Estimates, from a fitted model

Here, Ca1 Sn2 Zn2 has an ML-estimated Debye temperature Θ_D of 290 K.

Does anyone have the ML-estimated mean atomic volume of Ga2H6C3As3O9 handy?
It's 12.62 Å³.

Parameter used for V2.29Cr0.255Zn0.045Ti0.41O5 — ML-estimated ε_0: 21.3

As for B4 Eu1 Fe3 O12, its ML-estimated refractive index is 2.13.

Product: Ag1 Cd4 Ga5 Se12
ML-estimated thermal conductivity: 0.87 W/(m K)

So the ML-estimated volume per atom of Cu3SbTe2S2 is 25 Å³.

Inset: CuInSe1.05S0.95 [I-42d]; ML-estimated a lattice parameter = 0.599 nm.

Br4 S1 is known to have a room-temperature ML-estimated thermal conductivity of 0.0106 W/(cm K).

"RbGaPdF6","ML-estimated characteristic Debye temperature","260 kelvins"

Caption: O12 Pr5 Re2 unit cell. ML-estimated mean atomic volume: 13.95 Å^3.

Hi all, just a reminder that the ML-estimated band gap of Eu2 S4 Sr1 is 1.5 electron-volts.

As2 B3 K1 S10 has a room-temperature ML-estimated band gap of 2.57 eV.